Values estimated by a neural network for materials that may not exist.

When La3Te2S (P-3m1, no. 164) is calculated with ML-r²SCAN, the electrical resistivity at 300 K is 43.0 μΩ-cm.
We ran ML-r²SCAN+U on Mn3HfTc2O9 (P2_1/c, no. 14) and found that its G-modulus is 82 GPa.
We ran ML-HSE on PdO2 (Pnma, no. 62) and found that its formation energy per atom is -0.31 eV atom⁻¹.
When Sb2TeSe2 (2L) is calculated with ML-r²SCAN+rVV10 (remark: this method failed a lab check), the interfacial work of separation is 0.311 J/m^2.
When RaSiO3 (I4/m, no. 87) is calculated with ML-r²SCAN, the static εr is 9.3.
We ran ML-r²SCAN on Na3HSe (Pm-3m, no. 221) and found that its electronic dielectric constant is 3.69.
When Hf8GaAsRh2 (P-62c) is calculated with ML-r²SCAN, the plasma frequency ωp is 2.54 eV.
We ran ML-r²SCAN+rVV10 on a (211)-oriented K2AgHg3Te3Cl3 surface (Pbam, no. 55) (from the bulk band edges) and found that its ionisation energy is 5.25 eV.
We ran ML-r²SCAN+rVV10 on SnBr4·5H2O (C2/c, no. 15) and found that its electron effective mass is 0.70 m_0.
We ran ML-r²SCAN on Na2Zn3(SeO3)4 (P1, no. 1) and found that its mh is 6.7 m_0.
We ran ML-r²SCAN+rVV10 with HSE06 band edges on a CuZn (110)/Al2O3 (0001) (corundum type) stack and found that its φBn is 5.04 eV.
When Mg8Cu7SiB7Mo (P6_3/mmc, no. 194) is calculated with ML-r²SCAN, the G-modulus is 75 GPa.